Rough figures, taken from calculations and perturbed at random

## HfZrO4 [Pc], complex of W at a Hf site and a vacancy on the O site, an ordered alloy
approximate HSE06 results
remark: some electrons of W_Hf–v_O(-4) may be the host's own; some electrons of W_Hf(-6) may be the host's own; W_Hf(-6) may not be converged; the host may rearrange around W_Hf(-6)
complex binding energy with E_F at the conduction band's bottom: 1.13 eV

## silicon, Na at an interstitial site immediately neighbouring one C atom in place of a host Si atom
approximate HSE06 results
fixed-charge binding energy (q = +1): -0.73 eV

## zircon, ZrSiO4, O vacancy and a vacancy left by a missing O atom on neighbouring sites
approximate HSE06 results
energy lowering upon pairing, v_O(0) + v_O(+1) → v_O–v_O(+1): 1.27 eV

## c-BAs, nearest-neighbour pair of Si at a site normally held by B and a single H interstitial
approximate HSE06 results
binding energy with the Fermi level at mid-gap: 0.87 eV

## monoclinic HfO2, Ta-on-Hf substitution next to Lu occupying one Hf site
approximate HSE06 results
pair binding energy at total charge +1: -0.02 eV

## wurtzite GaN, Li substituting for Ga paired with Be on the Ga sublattice at nearest-neighbour distance
approximate HSE06 results
complex binding energy for total charge -2: 0.1 eV

## wurtzite AlN, Si_Al-V_N complex
approximate HSE06 results
complex binding energy, Si_Al(+1) + v_N(-1) → Si_Al–v_N(0): 1.11 eV

## beta-Ga2O3 [C2/m], 1NN complex of Zr at a site normally held by Ga with an empty O lattice site
approximate HSE06 results
remark: Zr_Ga–v_O(+3) has rearranged away from the named sites
stabilization energy of the pair in Zr_Ga(+1) + v_O(+2) → Zr_Ga–v_O(+3): -1.14 eV

## α-quartz SiO2 [P3221], Ge_Si-V_O complex
approximate HSE06 results
remark: Ge_Si–v_O(+2) may not be converged
binding energy of the pair in charge state +2: 0.22 eV

## 4H-SiC, Sc_Si substitutional defect as a nearest neighbour of the O interstitial
approximate HSE06 results
binding energy for E_F pinned at the valence band's top: 1.67 eV

## zinc-blende GaAs, oxygen on the arsenic site paired with a hydrogen interstitial
approximate HSE06 results
neutral binding energy: 1.58 eV

## cubic Y2O3 [Ia-3], Zr on the Y site next to a V_Y vacancy
approximate HSE06 results
charge-neutral pair binding energy: 3.92 eV

## α-quartz GeO2 [P3121], nearest-neighbor pair of an Y atom occupying a Ge site and an Al atom occupying a Ge site
approximate HSE06 results
remark: Al_Ge–Y_Ge can rearrange into a lower defect; Y_Ge can rearrange into a lower defect
binding energy (positive if they attract) (Al_Ge(0) + Y_Ge(0) → Al_Ge–Y_Ge(0)): 1.47 eV

## cubic Sc2O3 [Ia-3], F on O's site next to a vacancy of Sc
approximate HSE06 results
binding energy of the -2 complex: 1.1 eV

## monoclinic ZrO2, O vacancy paired with the Sr_Zr substitutional defect at nearest-neighbour distance
approximate HSE06 results
binding energy of the 0 complex: 1.73 eV

## hexagonal La2O3, Al-on-La substitution and the Y-on-La substitution side by side
approximate HSE06 results
complex binding energy, Al_La(-1) + Y_La(0) → Al_La–Y_La(-1): 0.03 eV

## rhombohedral LaAlO3, H interstitial next to an extra, interstitial H atom
approximate HSE06 results
energy released by the reaction H_i(-1) + H_i(+1) → H_i–H_i(0): 1.93 eV

## bixbyite In2O3 [Ia-3], single Si atom replacing In with an interstitial F atom as its nearest neighbour
approximate HSE06 results
remark: Si_In–F_i(0) is lower with its parts further apart; Si_In–F_i can rearrange into a lower defect; F_i can rearrange into a lower defect
charge-neutral pair binding energy: 2.1 eV

## molybdenite (MoS2) [P63/mmc], C replacing a S atom paired with a Se atom occupying a S site
approximate HSE06 results
binding energy with pair and constituents neutral: 0.23 eV

## tetragonal SrTiO3, Na on Sr's site next to Na on Sr's site
approximate HSE06 results
remark: sensitive to the host's soft mode; the perfect host can distort, which the reference lacks; the host may rearrange around Na_Sr–Na_Sr(0)
binding energy of the complex formed via Na_Sr(-1) + Na_Sr(-1) + 2 h⁺ → Na_Sr–Na_Sr(0): 1.07 eV

## zinc-blende SiGe [F-43m], O interstitial as a nearest neighbour of B occupying one Ge site, an ordered alloy
approximate HSE06 results
charge-neutral pair binding energy: 0.67 eV

## α-Al2O3, substitutional C on the O sublattice next to La in place of one Al atom
approximate HSE06 results
remark: C_O–La_Al(+4) may not be converged; the host may rearrange around C_O–La_Al(+4); C_O(+4) may not be converged
binding energy (positive if they attract) (C_O(+4) + La_Al(0) → C_O–La_Al(+4)): 1.78 eV

## 3C-GaP, Cd in place of one Ga atom next to O substituting for P
approximate HSE06 results
binding energy of the pair in charge state -2: 0.43 eV

## bulk 2H-WS2, V_S-V_W pair
approximate HSE06 results
binding energy at E_F = the valence band's top: 2.04 eV

## alpha-SnO, interstitial H next to interstitial H
approximate HSE06 results
neutral complex dissociation energy: 1.36 eV

## zinc-blende CdTe [F-43m], nearest-neighbour pair of a single Br atom replacing Te and the Cd vacancy
approximate HSE06 results
fixed-charge binding energy for Br_Te(+1) + v_Cd(-2) → Br_Te–v_Cd(-1): 1.24 eV

## MgO [Fm-3m], first-neighbour pair formed by Na at a site normally held by Mg and the Sc-on-Mg substitution
approximate HSE06 results
binding energy evaluated at the valence band's top: 0.59 eV

## zinc-blende GaSb [F-43m], single Te atom replacing Sb paired with Zn occupying one Ga site at nearest-neighbour distance
approximate HSE06 results
fixed-charge binding energy for Te_Sb(+1) + Zn_Ga(-1) → Te_Sb–Zn_Ga(0): 0.52 eV

## In0.5Ga0.5As, with In and Ga in alternate (001) planes (the real alloy is mostly random), Si occupying one Ga site next to an interstitial H atom
approximate HSE06 results
binding energy of the neutral pair: 0.26 eV

## zircon-type HfSiO4, interstitial H beside N substituting for O
approximate HSE06 results
binding energy, neutral complex from neutral partners: 6.11 eV

## β-Si3N4, interstitial H next to interstitial O
approximate HSE06 results
binding energy (positive if they attract) (between neutral defects): 3.28 eV

## wurtzite ZnO, S at a site normally held by O and Ag on the Zn sublattice side by side
approximate HSE06 results
remark: Ag_Zn–S_O(+5) can rearrange into a lower defect; Ag_Zn–S_O(+5) has rearranged away from the named sites; the host may rearrange around Ag_Zn–S_O(+5); Ag_Zn–S_O(+5) may not be converged; the host may rearrange around S_O(+2)
binding energy of the pair in charge state +5: 4.19 eV